Rough figures, taken from calculations and perturbed at random.

The approximate DFT-r2SCAN value of the binding energy (positive if they attract) (Li_Ga(-2) + Si_Ga(+1) → Li_Ga–Si_Ga(-1)) for Li on Ga's site next to Si on Ga's site in wurtzite GaN (P63mc) is about 0.99 eV.
With exchange and correlation described by approximate DFT-r2SCAN, the segregation energy at the deepest site for As dissolved in Co (hcp) at 650 K is -0.34 eV.
For reference, the approximate LDA (VASP, on a learned potential's structure) segregation energy per defect for a Σ3(111) grain boundary in Cu with O in hole 2 is about -0.12 eV.
Approximate DFT-r2SCAN | Al in place of Ge or Si at the interface of Si0.5Ge0.5 on Si(110) (1.19×10¹⁴ per cm²) (remark: the alloy is an ordered stand-in) | energy relative to the main interface site (in place of Si, in the second atomic layer of Si0.5Ge0.5) | about 0.02 eV
At the approximate HSE06 + spin-orbit coupling level, the hole barrier from the first layer into the second for the HgMgS (43.75% Hg)/CdMgSe (18.75% Cd) heterojunction on a (001) InP substrate is -0.3 eV.
[approximate DFT-r2SCAN] The binding energy (positive if they attract) (Cl_C(+3) + v_C(+2) → Cl_C–v_C(+5)) for Cl on C's site next to a vacancy of C in 4H-SiC (P63mc) (remark: Cl_C–v_C(+5) may not be converged) is about -1.94 eV.
When a-Ti₀.₅₀Si₀.₅₀/Si contact sample #3 with Si-site S in the film (site #5, neighbors 8 × Ti, 1 × Si) is treated with approximate r2SCAN (Ansatz, on VASP's structure), the segregation energy from the bulk is -3.0 eV.
The segregation energy per defect that approximate DFT-r2SCAN assigns to a Σ11(113) rhodium grain boundary containing an interstitial phosphorus impurity at site 1 is -1.06 eV.
Checked the approximate r2SCAN+rVV10 with HSE06 band edges hole barrier for P-6m2 WN(10-12) on P63cm YInO3(10-10) (remark: this method failed a lab check: a barrier's change between two metals on one substrate) and got about 3.79 eV.
Estimated segregation energy at the deepest site for Hg solute in Ag at 650 K (approximate DFT-r2SCAN): -0.43 eV.
